Q: What does ML-r2SCAN+U give for FeSiSe3 [C2/c] (remark: without LO-TO splitting)?
A: The top optical phonon is 501 cm-1.

Q: What does ML-r2SCAN give for ZnAl2O4 [Cmcm] (at 300 K)?
A: The isotopically pure lattice thermal conductivity is 12.5 W/(m K).